Task: estimate the ML-r2SCAN+rVV10 result for melt-quenched amorphous Sb–Te–Se (41 at.% Sb, 24 at.% Te and 35 at.% Se) (remark: a learned potential made the glass).
Answer: elastic modulus 20 GPa

Q: What does ML-r2SCAN+rVV10 give for melt-quenched amorphous SiNaZnOx (Si:Na:Zn = 85:11:4) (remark: a learned potential made the glass)?
A: The elastic modulus is 61 GPa.

Task: estimate the ML-r2SCAN+rVV10 result for melt-quenched amorphous C:H (34 at.% H, density 2.788 g/cm³) (remark: a learned potential made the glass).
Answer: elastic modulus 554 GPa

Task: estimate the ML-r2SCAN+rVV10 result for melt-quenched amorphous Sn–Te–Se (25 at.% Sn, 70 at.% Te and 5 at.% Se) (remark: a learned potential made the glass).
Answer: elastic modulus 23 GPa

Q: What does ML-r2SCAN+rVV10 give for melt-quenched amorphous AlLaHfOx (Al:La:Hf = 59:21:20) (remark: a learned potential made the glass)?
A: The elastic modulus is 122 GPa.

Task: estimate the ML-r2SCAN+rVV10 result for melt-quenched amorphous Si-La-O-N (cation ratio Si:La = 81:19, N/(N+O) = 0.67) (remark: a learned potential made the glass).
Answer: elastic modulus 151 GPa

Q: What does ML-r2SCAN+rVV10 give for melt-quenched amorphous AlHfSiOx (Al:Hf:Si = 50:32:18) (remark: a learned potential made the glass)?
A: The elastic modulus is 133 GPa.

Q: What does ML-r2SCAN+rVV10 give for melt-quenched amorphous AlTiOx (Al:Ti = 84:16) (remark: a learned potential made the glass)?
A: The elastic modulus is 158 GPa.